ML-r2SCAN predicts that Ti₆NbPd₅ (Immm) has a resistivity scaling figure of merit ρλ for the best axis of 12.9 ×10⁻¹⁶ Ω m². ML-r2SCAN gives Ti₂Fe₅GaB₂ (P4/mbm) a resistivity scaling figure of merit ρλ for the best axis of 10.5 ×10⁻¹⁶ Ω m². ML-r2SCAN predicts that CaCu₈Zn₄ (I4/mmm) has a resistivity scaling figure of merit ρλ for the best axis of 9.8 ×10⁻¹⁶ Ω m². ML-r2SCAN predicts that Sr₃Sc₃Mn₂Zn₁₂Ni₁₀ (P6/mmm) has a resistivity scaling figure of merit ρλ for the best axis of 14.8 ×10⁻¹⁶ Ω m². ML-r2SCAN gives Ta3Fe (P4/mmm) a resistivity scaling figure of merit ρλ for the best axis of 8.3 ×10⁻¹⁶ Ω m². ML-r2SCAN gives Sc2NiSe (Cmcm) a resistivity scaling figure of merit ρλ for the best axis of 11.9 ×10⁻¹⁶ Ω m². ML-r2SCAN predicts that ZrMo₂Mn₉ (Cm) has a resistivity scaling figure of merit ρλ for the best axis of 26.8 ×10⁻¹⁶ Ω m². ML-r2SCAN gives HgMn₆P₄ (P6̄m2) a resistivity scaling figure of merit ρλ for the best axis of 23.5 ×10⁻¹⁶ Ω m².